The following values are all machine-learning estimates of the named functional's results, rather than calculations or measurements. Some random noise has been added.

The entry for a vacancy with two C and two B on neighbouring lattice sites in germanium (remark: all defects neutral) records the ML-estimated HSE06 cumulative binding energy as about 0.7 eV.
ML-estimated HSE06 predicts the pair binding energy (neutral defects, > 0 is attractive) for a Cr<sub>Si</sub>-Au<sub>i</sub> pair in zinc-blende Si<sub>0.5</sub>Ge<sub>0.5</sub> (F-43m, No. 216, chemically ordered alloy) to be 2.52 eV.
ML-estimated HSE06 binding energy (neutral defects, positive = bound) for a Pd interstitial defect next to a lattice vacancy in silicon-I: 4.0 eV.
At the ML-estimated HSE06 level, the E_bind for neutral defects (positive = bound) for a substitutional P impurity neighboring a substitutional Zn impurity in silicon is 2.0 eV.
According to ML-estimated HSE06, the binding energy (positive if they attract) (between neutral defects) for a vacancy on the Si sublattice next to Sb replacing Ge in zinc-blende SiGe (an ordered alloy) equals 1.0 eV.
Density functional theory with ML-estimated HSE06 puts the binding energy (positive if they attract) (between neutral defects) for a Re_Ge-H_i pair in diamond-cubic Ge at 2.07 eV.
If ML-estimated HSE06 is used for an extra Zr atom between lattice sites attached to a vacant site bordered by one As in substitutional positions in diamond-cubic Ge (Fd-3m), the resulting trapping energy (energy released when the neutral cluster binds one more neutral interstitial) is 2.8 eV.
Note on Pt on Si's site next to Zr on Si's site in diamond cubic Si (Fd-3m): binding energy of the complex (positive means attraction) for neutral defects with ML-estimated HSE06 is 1.2 eV.
Density functional theory with ML-estimated HSE06 puts the binding energy Eb (neutral defects, positive = bound) for Mn_Si-Hf_Ge in zinc blende Si0.5Ge0.5 (ordered alloy) at 1.5 eV.
For the binding energy of the complex (> 0 is attractive) for neutral pair from neutral constituents for the Cr-H pair (CrGe–HGe) in Ge (germanium), the ML-estimated HSE06 value is 1.5 eV.
Our ML-estimated HSE06 estimate of the E_bind (isolated defects minus complex) for neutral pair from neutral constituents for the (Zn_Si + Ni_Si) complex in zinc-blende GeSi (F-43m, atomically ordered alloy) is about 0.49 eV.
System: Ni substituting for Ge next to a vacant Ge site in zinc blende SiGe (alloy with ordered site occupancy); functional: ML-estimated HSE06; binding energy (neutral defects, energy cost of separating the pair): about -0.2 eV.
The total neutral-cluster binding energy obtained with ML-estimated HSE06 for the vacancy-dopant cluster Mg2B2V in diamond cubic Si (Fd-3m) is 3.8 eV.
With exchange and correlation described by ML-estimated HSE06, the binding energy of the added interstitial for a vacant site bordered by two Te in substitutional positions in diamond cubic Si (Fd-3m) after capturing the W interstitial (remark: all defects neutral) is 2.43 eV.
